At the ML-DD-RSH-CAM level, a N monovacancy (V_N) in Ga2Sr3N4 [C2/c, No. 15] (remark: further charges may be stable) shows a (0/+) donor level above the valence band of 2.73 eV.
According to ML-r2SCAN+U, MnMg2O4 [I4/mmm, No. 139] has a mh of 1.97 mₑ.
At the ML model of an optimally tuned hybrid with spin-orbit coupling level, Mg2BeP2 [P1, No. 1] shows a predicted band gap of 2.18 eV.
According to ML-DFT-r2SCAN, a neutral Si monovacancy (V_Si) in Hg4SiS6 [Cc, No. 9] (Si-rich) has an energy of formation of 3.63 eV.
According to ML-r2SCAN+rVV10 with HSE06 band edges, a MnAs(10-10) (P63/mmc) contact on GaAs(100) (F-43m) (remark: this method failed a lab check) has an electron barrier height of 0.99 eV.
According to ML-r2SCAN+rVV10, CdO2 [P63/m, No. 176] has a rigidity modulus of 24.0 GPa.
At the ML-r2SCAN+rVV10 level, a neutral Te monovacancy (V_Te) in InMg2CuTe4 [P-6m2, No. 187] (Te-rich) shows an energy of formation of 2.08 eV.
According to ML-r2SCAN+U, CuSeO3 [P-1] (remark: without LO-TO splitting) has a highest optical phonon frequency at Γ of 827 1/cm.